FeCuPd3Se8 [R-3m] by ML-DFT-r2SCAN -> magnetic moment per atom 0.003 Bohr magnetons per atom